Estimates, from a fitted model

Each compound, then its ML-estimated electron affinity EA [eV]
GaIn12P11Sb2 | 4.43
H8C2BrS2N4Cl3 (P21/c) | 2.91
K2Ga2PbO6 | 3.76
Ba2MgP2 | 2.17
Cs2AgSb | 1.35
NaBr0.19Cl0.81 | 0.82
Cu2Au4S3 | 3.89
BH6HgSnCl3 | 2.65
CsPtCl3 | 3.76
K3Sm2F9 | 0.09
InAs0.61Sb0.39 | 4.33
As0.1P0.9 | 4.02
Mg2Cd2GeO6 | 4.16
La3AlCdS7 (P63) | 3.01
K0.92Rb0.08Br | 0.75
Al0.6Ga0.4Te2Cu (I-42d) | 3.66
Sn0.98Ge0.02Se2 | 5.20
ZrBe2I8 | 3.63
Ho2Te3 | 4.20
CsZn3Br7 | 2.82
Sb1.98As0.02S3 (Pnma) | 4.26
InH5CI3N2 | 3.64
Ag2H12C3S3Br1.4I0.6N6 | 2.84
PtH6Cl3NC (Pc) | 3.81
H5PbC2SeIN6 | 3.45
BaAg2S4P (P31) | 3.38
Ba5Ag10Te4S12Sn3 | 3.63
Yb2Te3 | 3.91